Output of a DFT surrogate for real and hypothetical materials (not calculations)

We ran ML-r²SCAN on amorphous carbon-tellurium-selenium (40 at.% C, 20 at.% Te and 40 at.% Se) (remark: a learned potential made the glass) and found that its dielectric constant κ (static) is 10.9. When CdSe(11-20) (P63mc)/ZrO2(111) (Fm-3m) is calculated with ML-r2SCAN+rVV10 (remark: this method failed a lab check), the work of separation per unit area is 0.46 J m⁻². We ran ML-r2SCAN+rVV10 on Sc(0001)/Al2O3(100) (β-gallia type) (remark: this method failed a lab check) and found that its interface separation energy is 1.04 J m⁻². When amorphous Sn65Te26In9 oxide is calculated with ML-r2SCAN+rVV10 (remark: a learned potential made the glass), the formation energy per atom is -1.62 eV per atom. When a neutral phosphorus monovacancy in KErP4O12 (space group P21) (P-rich limit) is calculated with ML-r²SCAN, the defect formation energy is 10.96 eV. We ran ML-r²SCAN on Ba5Mn2Ge4Bi4 (space group C2/m) (remark: without LO-TO splitting) and found that its maximum zone-center phonon frequency (no LO-TO splitting) is 233 cm⁻¹. We ran ML-HSE06+SOC on InAs/Al0.5625Ga0.4375As0.125Sb0.875 on InAs(110) (remark: this method failed a lab check) and found that its electron barrier from InAs into Al0.5625Ga0.4375As0.125Sb0.875 is 1.31 eV. We ran ML-r²SCAN on TlScW2O8 (space group P1) (remark: without LO-TO splitting) and found that its maximum zone-center phonon frequency (no LO-TO splitting) is 961 cm⁻¹. We ran ML-r2SCAN+U on ScKCrF6 (space group C2) (remark: without LO-TO splitting) and found that its maximum zone-center phonon frequency (no LO-TO splitting) is 542 cm⁻¹. When MnZn (space group P-6m2) is calculated with ML-r²SCAN, the incompressibility is 91 GPa. When La3HoSc2Bi2O12 (space group Pm) is calculated with ML-HSE06, the electronic contribution to the dielectric constant is 4.71. When a neutral nitrogen monovacancy in Fe5N3 (space group Cmmm) (N-rich limit) is calculated with ML-r²SCAN, the defect formation energy is 0.13 eV. We ran ML-r²SCAN on arsenic in aluminum at 850 K and found that its grain-boundary segregation free energy ΔG_seg is -0.46 eV. When Li2AgPb (space group F-43m) is calculated with ML-r²SCAN, the estimated band-gap energy is 0.00 eV. When lanthanum in platinum at 500 K is calculated with ML-r²SCAN, the grain-boundary segregation free energy ΔG_seg is -1.42 eV. We ran ML-PBEsol on Ta7In5Si2N7 (space group P3m1) and found that its resistivity ρ at 300 K is 26.3 μΩ cm. When an aluminum antisite on the phosphorus site in Ca3AlP3 (space group Cmce) is calculated with ML-r2SCAN+rVV10 with HSE06 band edges (remark: further charges may be stable), the trap level Et − Ev (+/0) is 0.73 eV. When the (1-12) surface of AlGaFe4O8 (space group P1) is calculated with ML-r2SCAN+U, the surface energy γ is 1.29 J m⁻². When Zn on Lu's site in Lu2Se3 (space group P21/c) (in the growth that favours it most) is calculated with ML-r2SCAN with HSE06 band edges (remark: further charges may be stable), the E_form (EF at midgap) is 0.57 eV. We ran ML-r²SCAN on Zn3Tc2N4 (space group R3m) and found that its E_f is -0.09 eV per atom. When the CaCN2(01-12) (R-3m)/LaScO3(100) (Pnma) heterointerface is calculated with ML-r2SCAN+rVV10 with HSE06 band edges, the hole barrier from CaCN2 into LaScO3 is 0.96 eV. When MgGa10O16 (space group R3m) is calculated with ML-r²SCAN, the conduction-band effective mass is 0.275 m_0. We ran ML-HSE06 on C20H20N2O6 (space group P-1) and found that its estimated band-gap energy is 3.43 eV. When Zr2MoC3 (space group P-3m1) is calculated with ML-r²SCAN, the plasma energy is 3.34 eV.